Surrogate-model predictions

1. F-43m GaP(110) on Cmcm Ca3VN3(001): ML-r²SCAN+rVV10 work of interfacial separation 1.4 J/m^2